Learned estimates of DFT results for known or invented materials.

Calculations on Ni₄Ga₄VTa₃ (#68) with ML-r²SCANh yield a predicted least direct gap of 0.69 eV.
Calculations on Bi₂Au₆Ca (#156) with ML-r²SCAN+rVV10 yield an interband ε2 (1.25 eV) of 36.8.
Calculations on IrAsTe (#8) with ML-r²SCAN shifted to the HSE06 gap yield a birefringence at long wavelengths of 0.135.
With ML-r2SCAN meta-GGA, we obtain for Y₆Mg₇SeF₃₀ (#148) an electron mass (in the ab plane) of 16.7 m_e.
Calculations on Cr2Ti2O7 (C2/m) with ML-r²SCAN+U yield a gap slope with pressure of 5 meV/GPa.
With ML-r²SCAN+rVV10, we obtain for Cu₂PtPdMg (#139) a mean sound speed of 2.62 km/s.
With ML-r2SCAN meta-GGA, we obtain for InAg₂Au₂ (#71) a longitudinal sound speed of 3.24 km/s.
With ML-r²SCAN shifted to the HSE06 gap, we obtain for Ca2Cu[Al(OH)4]2(OH)4 (P-1) an onset of direct absorption at 10 per μm of 6.49 eV.
Calculations on CaPd3Si2 (Imm2) with ML-r2SCAN meta-GGA yield a unscreened plasma energy of free electrons of 3.23 eV.
Calculations on CuAg₆Sc₅ (#71) with ML-r2SCAN meta-GGA yield a cohesive energy of 3.64 eV/atom.
Calculations on BaV2Sb2 (Pm) with ML-r2SCAN meta-GGA yield a rms Fermi velocity of 2.28 ×10⁵ m/s.
Calculations on a H interstitial defect (Hᵢ) in Al₄Ga₂O₉ (#165) with ML-r²SCAN, against HSE06's band edges yield a defect's deepest level, from the nearer band edge of 1.35 eV.